Rough figures, taken from calculations and perturbed at random.

Evaluating the minimum computed energy of the pair at 4.41 Å relative to the pair at its shortest separation (total charge -1) for N on O's site next to S on O's site in beta-Ga2O3 (C2/m) with approximate DFT-r2SCAN gives 0.14 eV.
The entry for an interstitial lithium impurity at the film-substrate interface of Si₀.₇₅Ge₀.₂₅ on Si(110) (1.19 x 10^14 cm^-2) (remark: the alloy is an ordered stand-in) records the approximate DFT-HSE06 energy of segregation to the interface from within Si₀.₇₅Ge₀.₂₅ as -0.07 eV.
We consider Fd-3m C(110) on R-3 Ba2BiSbO6(10-14), for which the approximate r²SCAN+rVV10 with HSE06 band edges VBO (C − Ba₂BiSbO₆) is 0.04 eV.
Question: For indium occupying germanium or silicon sites at the interface of silicon grown on (001)-oriented Si₀.₇₅Ge₀.₂₅ (1.66 x 10^14 cm^-2) (remark: the alloy is an ordered stand-in), what is the solute energy relative to the main interface site (substituted for Si, second atomic layer on the Si₀.₇₅Ge₀.₂₅ side) in approximate DFT-r2SCAN? Answer: -0.1 eV.
Using approximate DFT-r2SCAN, we find that the vacancy formation energy for Si migration by the vacancy mechanism in Pt (Fm-3m, fcc, on Pt's site, paired with a vacancy of Pt) (remark: The final single points moved r2SCAN's barrier by -0.10 eV, so it depends on the k-points, or on which electronic state a run finds) is about 0.4 eV.
Based on approximate DFT-HSE06, the interface segregation energy E_seg with respect to bulk Ge for O as an interstitial at the interface of Ge on Si0.25Ge0.75(001) (1.59×10¹⁴ per cm²) (remark: the alloy is an ordered stand-in) is estimated at -1.82 eV.
We report the approximate DFT-r2SCAN unrelaxed work of adhesion for PtY on amorphous ZrO2 (remark: a learned potential made the glass) as 3.43 J/m2.
For a bilayer with WS₂ on top of ZrNI, we find the approximate r²SCAN+rVV10 with HSE06 band edges CBO (WS₂ − ZrNI) to be 0.32 eV.
If you need the ΔE vs. main interface site (Ge site, 3rd atomic layer of Si₀.₇₅Ge₀.₂₅) for antimony occupying germanium or silicon sites at the interface of silicon grown on (001)-oriented Si₀.₇₅Ge₀.₂₅ (1.66 x 10^14 cm^-2) (remark: the alloy is an ordered stand-in), approximate DFT-HSE06 gives about 0.00 eV.
System: the Si–C complex (SiB–CN) in h-boron nitride; functional: approximate DFT-HSE06; metastable (1-/0) acceptor level below the conduction band: 0.45 eV.
Modelling the C–C complex (CN–CB) in cubic boron nitride with approximate PBE0, one finds that the association energy ((C_B-C_N)⁰ formed from C_B¹⁺ + C_N¹⁻, energy released on pairing) is 2.10 eV.
For Cu migration by the vacancy mechanism in Au (Fm-3m, fcc, on Au's site, paired with a vacancy of Au), the binding energy between a solute atom and a vacancy (positive if favourable) at the approximate DFT-r2SCAN level of theory is about 0.02 eV.
For the CBO (AlAs − GaAs₀.₆₈₇₅P₀.₃₁₂₅) for the GaAs₀.₆₈₇₅P₀.₃₁₂₅/AlAs heterojunction on Al₀.₆₈₇₅Ga₀.₃₁₂₅As(001), the approximate HSE06+SOC value is about 0.2 eV.
If you need the upper-bound migration barrier for 3D percolation for diffusion of interstitial In in gallia (Ga₂O₃) (C2/m, β-phase, q=+3) (remark: In r2SCAN a form with the displaced host atom further from the guest, or the host further rearranged, lies up to 0.2 eV below the lowest compact form), approximate DFT-r2SCAN gives 1.82 eV.
Result for Sb in place of As or P at the interface of In0.5Ga0.5P on GaAs(001) (1.56×10¹⁴ per cm²), approximate DFT-r2SCAN level, energy of segregation to the interface from within In₀.₅Ga₀.₅P: about -0.10 eV.
The approximate r²SCAN+rVV10 with HSE06 band edges number for the CBO (CaFI − MoS₂) of a bilayer with CaFI on top of MoS₂ is about 2.0 eV.
As for a bilayer with Mg(OH)₂ on top of ZrSSe (remark: unreliable, as it has next to no gap; this method failed a lab check: barrier for holes), the VBO (ZrSSe − Mg(OH)₂) with approximate r²SCAN+rVV10 with HSE06 band edges comes out at about 0.15 eV.
